Estimates from a network trained on simulations for possibly hypothetical materials

crystal	space group	theory	μ0M [T]
CuMnCr4Se4S4	F-43m	ML-r2SCAN	0.685